Formula, Symmetry, Case, Functional, Remark, Result
tetragonal CuGaS₂ (101) on top of tetragonal CuInSe₂ (110), -, -, ML-r²SCAN+rVV10 with HSE06 band edges, -, valence offset (film less substrate) -0.3 eV
CH2BPS, P3m1, -, ML-r²SCAN+rVV10, -, mean electron effective mass 0.8 m_e
amorphous Ge76Sn18Ga6 oxide, -, -, ML-r²SCAN+rVV10, a learned potential made the glass, Young's modulus 55 GPa
Zr3ON, C2/m, (001) surface, ML-DFT-r2SCAN, -, work function 3.7 eV
LiGe₂BO₆, "C2, no. 5", (201̄) surface, ML-DFT-r2SCAN, -, ionization energy 7.4 eV
crystalline TcWN₂ in contact with a-HfSiO₄, -, -, ML-DFT-r2SCAN, a learned potential made the glass, unrelaxed work of separation 1.2 J/m²
ScSrO₃, "P2₁/c, no. 14", "interchange of one Sc atom and one Sr atom, charge: 0", ML-DFT-r2SCAN, -, energy to exchange two nearby atoms 2.6 eV
PdLa, "Pm3̄m, no. 221", (110) surface, ML-DFT-r2SCAN, -, work function 2.7 eV
YSn3 on InGaP2(001), -, -, ML-DFT-r2SCAN, -, interface energy -0.1 J/m²
AgMg (110)–TiO₂ (001) (anatase structure) interface, -, -, ML-r²SCAN+rVV10, this method failed a lab check, work of separation 1.4 J/m²
TeSO₄, "Pmc2₁, no. 26", -, ML-r²SCAN+rVV10, -, formation energy -1.1 eV/atom
NdSb₉As₃OsRu₃, "I4̄m2, no. 119", -, "ML-r²SCAN, quasi-harmonic to first order", -, mean linear thermal expansion at 300 K by r2SCAN 8 10⁻⁶/K